Task: estimate the ML-r²SCAN result for Dy₃MgMn₂AlS₉ (space group No. 2) (at 300 K).
Answer: isotopically pure κ_ph 1.41 W/(m·K)

Q: What does ML-r²SCAN give for cadmium aluminum oxide (CdAl₂O₄) (space group No. 160) (at 300 K)?
A: The isotopically pure κ_ph is 5.3 W/(m·K).